## Pt₂Si(101) [I4/mmm]/K₂Pt(111) [Fm3̄m] stack
ML-r²SCAN+rVV10 with HSE06 band edges results
remark: this method failed a lab check
electron barrier: 0.53 eV

## tetragonal BaCaGa₃Ge₄Pt (P4̄m2)
ML-DFT (r2SCAN) results
energy of formation: -0.49 eV per atom

## orthorhombic Zn₃Mg₂Y (Cmmm)
ML-DFT (r2SCAN) results
estimated band gap: 0.00 eV

## monoclinic Mo₂SmSbO₉ (C2/c)
ML-DFT (r2SCAN) results
hole mass: 13.5 m_e

## orthorhombic GaYBaO₄ (Cmc2₁)
ML-hybrid DFT (HSE06) results
energy of formation: -2.83 eV per atom

## monolayer HfSe2 on Pt(111)
ML-r²SCAN+rVV10 results
unrelaxed work of separation: 1.07 J/m²

## orthorhombic NpCuKS₃ (Cmcm)
ML-DFT (r2SCAN) results
bulk modulus: 35.6 GPa

## SrPr7Nb8O32 (C2)
ML-r²SCAN, quasi-harmonic to first order results
mean linear thermal expansion at 300 K by r2SCAN: 9.7 10⁻⁶/K